According to an ML model of a learned potential, GeSeS glass (atomic ratio Ge:Se:S = 16:72:12) has a density of 3.8 g/cm³.

At the ML model of a learned potential level, GeTeSe glass (atomic ratio Ge:Te:Se = 19:42:39) shows a density of 4.7 g/cm³.

At the ML model of a learned potential level, GaAsTe glass (atomic ratio Ga:As:Te = 10:42:48) shows a density of 5.2 g/cm³.

According to an ML model of a learned potential, La14.3Si12.4Al10.9O62.5 glass has a density of 4.2 g/cm³.

According to an ML model of a learned potential, amorphous As33S59Se8 has a density of 3.0 g/cm³.

According to an ML model of a learned potential, amorphous Si83Sc17 oxynitride with 28% N has a density of 2.7 g/cm³.

At the ML model of a learned potential level, amorphous La43Ag40Si17 oxide shows a density of 5.2 g/cm³.

At the ML model of a learned potential level, amorphous Ge21Si8S8Se63 shows a density of 3.5 g/cm³.

At the ML model of a learned potential level, GeAsSbSe glass (atomic ratio Ge:As:Sb:Se = 5:39:5:51) shows a density of 4.3 g/cm³.

At the ML model of a learned potential level, SiSbTeS glass (atomic ratio Si:Sb:Te:S = 40:6:15:39) shows a density of 2.7 g/cm³.

At the ML model of a learned potential level, GeSbTe glass (atomic ratio Ge:Sb:Te = 24:16:60) shows a density of 5.7 g/cm³.

At the ML model of a learned potential level, GeSeS glass (atomic ratio Ge:Se:S = 22:23:55) shows a density of 2.8 g/cm³.

At the ML model of a learned potential level, Si16.1Mg12.6Y10.6O60.7 glass shows a density of 3.5 g/cm³.

At the ML model of a learned potential level, GaSbTeSe glass (atomic ratio Ga:Sb:Te:Se = 17:23:21:39) shows a density of 5.3 g/cm³.

At the ML model of a learned potential level, amorphous Si86Ta7Al7 oxide shows a density of 2.5 g/cm³.

According to an ML model of a learned potential, GeTeSe glass (atomic ratio Ge:Te:Se = 34:45:21) has a density of 4.9 g/cm³.

At the ML model of a learned potential level, GaSiTeSe glass (atomic ratio Ga:Si:Te:Se = 7:7:58:28) shows a density of 5.0 g/cm³.

According to an ML model of a learned potential, amorphous Ta35S49Te16 has a density of 5.5 g/cm³.

At the ML model of a learned potential level, amorphous Si77Al12Y11 oxynitride with 14% N shows a density of 2.7 g/cm³.

According to an ML model of a learned potential, amorphous Si72Ta28 oxide has a density of 3.5 g/cm³.

According to an ML model of a learned potential, GaGeS glass (atomic ratio Ga:Ge:S = 18:17:65) has a density of 2.9 g/cm³.

According to an ML model of a learned potential, GeSbSe glass (atomic ratio Ge:Sb:Se = 36:8:56) has a density of 4.6 g/cm³.

According to an ML model of a learned potential, GeSiTeSe glass (atomic ratio Ge:Si:Te:Se = 21:23:16:40) has a density of 4.0 g/cm³.

At the ML model of a learned potential level, amorphous Se42Ti25Sc20Al13 oxide shows a density of 3.7 g/cm³.